Q: What does ML-r2SCAN give for Ca5B4As9P3 (C2/m)?
A: The average LTC at 300 K excluding isotope scattering, from r2SCAN Boltzmann transport calculations is 2.30 W/(m·K).

Q: What does ML-r²SCAN+U give for BaMgNiF6 (P-31c) (at 300 K)?
A: The lattice contribution to thermal conductivity in the isotopically pure limit is 2.85 W/(m·K).

Task: estimate the ML-r²SCAN+rVV10 result for Gd1 In1 Te3 (Cmc2$_1$) (for T = 300 K).
Answer: lattice contribution to thermal conductivity in the isotopically pure limit 1.93 W/(m·K)

Task: estimate the ML-r2SCAN result for In2 S5 Sr2 (Pbca).
Answer: average LTC at 300 K excluding isotope scattering, from r2SCAN Boltzmann transport calculations 1.16 W/(m·K)

Task: estimate the ML-r²SCAN+U result for Sr4Mn3TiO12 (R-3m) (at 300 K).
Answer: lattice contribution to thermal conductivity in the isotopically pure limit 5.3 W/(m·K)

Q: What does ML-r2SCAN give for O48 Ti9 W8 Zr3 (Pbcn) (for T = 300 K)?
A: The lattice contribution to thermal conductivity in the isotopically pure limit is 1.96 W/(m·K).

Task: estimate the ML-r2SCAN result for Ba7 F12 I2 (I4/mmm) (for T = 300 K).
Answer: lattice contribution to thermal conductivity in the isotopically pure limit 1.70 W/(m·K)

Q: What does ML-r2SCAN give for B1 potassium hydride (for T = 300 K)?
A: The lattice contribution to thermal conductivity in the isotopically pure limit is 8.9 W/(m·K).

Task: estimate the ML-r²SCAN+rVV10 result for Cd3 Ru1 Se16 Zn12 (I$\bar{4}$2m) (for T = 300 K).
Answer: lattice contribution to thermal conductivity in the isotopically pure limit 5.4 W/(m·K)

Q: What does ML-r2SCAN give for Ca6 S8 Zr1 (Fm$\bar{3}$m) (for T = 300 K)?
A: The lattice contribution to thermal conductivity in the isotopically pure limit is 5.9 W/(m·K).

Task: estimate the ML-r2SCAN result for O5 Rb5 V1 (I4mm).
Answer: average LTC at 300 K excluding isotope scattering, from r2SCAN Boltzmann transport calculations 0.74 W/(m·K)

Q: What does ML-r2SCAN give for Al8GeO14 (Pmc21)?
A: The average LTC at 300 K excluding isotope scattering, from r2SCAN Boltzmann transport calculations is 16.4 W/(m·K).

Task: estimate the ML-r²SCAN+rVV10 result for Ba3RhO6 (C2/m).
Answer: average LTC at 300 K excluding isotope scattering, from r2SCAN Boltzmann transport calculations 1.39 W/(m·K)

Task: estimate the ML-r²SCAN+rVV10 result for Be7 Mg1 Te8 (Cmc2$_1$) (temperature: 300).
Answer: average LTC at 300 K excluding isotope scattering, from r2SCAN Boltzmann transport calculations 26.6 W/(m·K)

Task: estimate the ML-r2SCAN result for As1 B1 Cu6 Mn6 S4 Te8 (C2).
Answer: average LTC at 300 K excluding isotope scattering, from r2SCAN Boltzmann transport calculations 2.45 W/(m·K)

Task: estimate the ML-r2SCAN result for Bi1 In1 Ra2 S5 (Cmc2$_1$) (for T = 300 K).
Answer: lattice contribution to thermal conductivity in the isotopically pure limit 1.31 W/(m·K)

Task: estimate the ML-r2SCAN result for Sr2Sn (Fm-3m) (temperature: 300).
Answer: average LTC at 300 K excluding isotope scattering, from r2SCAN Boltzmann transport calculations 3.5 W/(m·K)

Task: estimate the ML-r²SCAN+rVV10 result for K2 S4 Sn1 Sr1 (Pmn2$_1$).
Answer: average LTC at 300 K excluding isotope scattering, from r2SCAN Boltzmann transport calculations 0.96 W/(m·K)

Q: What does ML-r2SCAN give for Cs2 Ge2 Mg1 Si3 (Fdd2) (for T = 300 K)?
A: The lattice contribution to thermal conductivity in the isotopically pure limit is 0.57 W/(m·K).

Task: estimate the ML-r²SCAN+rVV10 result for Rh1 S6 Si3 U1 (R$\bar{3}$c) (for T = 300 K).
Answer: lattice contribution to thermal conductivity in the isotopically pure limit 3.9 W/(m·K)

Task: estimate the ML-r2SCAN result for Nb6 O26 Si4 Sr3 (P$\bar{6}$2m) (for T = 300 K).
Answer: lattice contribution to thermal conductivity in the isotopically pure limit 1.74 W/(m·K)

Task: estimate the ML-r2SCAN result for Be4 Mg3 N4 O1 (R$\bar{3}$m) (for T = 300 K).
Answer: lattice contribution to thermal conductivity in the isotopically pure limit 28.8 W/(m·K)

Q: What does ML-r2SCAN give for K2C3O5N4 (P21/c)?
A: The average LTC at 300 K excluding isotope scattering, from r2SCAN Boltzmann transport calculations is 0.73 W/(m·K).

Q: What does ML-r2SCAN give for C1 Ca1 Cl1 In1 O6 Sr2 (P4/nmm) (temperature: 300)?
A: The average LTC at 300 K excluding isotope scattering, from r2SCAN Boltzmann transport calculations is 1.51 W/(m·K).

Q: What does ML-r2SCAN give for magnesium gallium sulfide (P$\bar{3}$m1) (for T = 300 K)?
A: The lattice contribution to thermal conductivity in the isotopically pure limit is 15.1 W/(m·K).

Q: What does ML-r²SCAN+rVV10 give for Fe1 Nb1 S6 Ta1 (I4mm)?
A: The average LTC at 300 K excluding isotope scattering, from r2SCAN Boltzmann transport calculations is 10.8 W/(m·K).

Task: estimate the ML-r²SCAN+rVV10 result for Cs7 Fe8 Rb1 Te16 (P$\bar{4}$) (for T = 300 K).
Answer: lattice contribution to thermal conductivity in the isotopically pure limit 0.35 W/(m·K)

Q: What does ML-r2SCAN give for orthorhombic silver selenogallate (for T = 300 K)?
A: The lattice contribution to thermal conductivity in the isotopically pure limit is 0.75 W/(m·K).

Q: What does ML-r2SCAN give for Al2 Cd1 F4 Ge1 (I$\bar{4}$2m) (temperature: 300)?
A: The average LTC at 300 K excluding isotope scattering, from r2SCAN Boltzmann transport calculations is 2.59 W/(m·K).

Q: What does ML-r²SCAN+U give for As2 Co2 O8 Pb1 (P$\bar{3}$) (for T = 300 K)?
A: The lattice contribution to thermal conductivity in the isotopically pure limit is 1.33 W/(m·K).

Q: What does ML-r²SCAN+U give for Cu2 O5 Y2 (P4mm) (for T = 300 K)?
A: The lattice contribution to thermal conductivity in the isotopically pure limit is 5.9 W/(m·K).

Q: What does ML-r2SCAN give for As2 O8 Ra3 (R$\bar{3}$m) (for T = 300 K)?
A: The lattice contribution to thermal conductivity in the isotopically pure limit is 1.23 W/(m·K).